Estimates for ideal, clean interfaces

bcc vanadium(110)/hexagonal cadmium sulfide (0001)B interface
functional: estimated r2SCAN+rVV10
remark: this method failed a lab check: work of separation
ideal work of separation (W_sep): 3.1 J/m^2

Fm-3m ZrO2(110) on I4/mmm Sr4P2O(110)
functional: estimated r2SCAN+rVV10
ideal work of separation (W_sep): 1 J/m^2

hexagonal gallium nitride (10-10)/chalcopyrite magnesium germanium arsenide (100) interface
functional: estimated r2SCAN+rVV10
ideal work of separation (W_sep): 1.5 J/m^2

ε-ZnO2H2(101)/tetragonal Cs2HgO2(001) interface
functional: estimated r2SCAN+rVV10
ideal work of separation (W_sep): 0.5 J/m^2

orthorhombic V3B4(001)/cubic cadmium sulfide (110) interface
functional: estimated r2SCAN+rVV10
remark: this method failed a lab check: work of separation
ideal work of separation (W_sep): 2 J/m^2

Fm-3m La(111) on P63/mmc Ta2AlC(0001)
functional: estimated r2SCAN+rVV10
ideal work of separation (W_sep): 3.4 J/m^2

divanadium carbide (111) (ζ-Fe2N type)–vanadium(110) interface
functional: estimated r2SCAN+rVV10
remark: this method has passed no lab check, and failed one on pairs that react
separation work: 4.8 J/m^2

hexagonal Pm(0001)/hexagonal tungsten diselenide (0001) interface
functional: estimated r2SCAN+rVV10
remark: this method failed a lab check: work of separation
ideal work of separation (W_sep): 1.2 J/m^2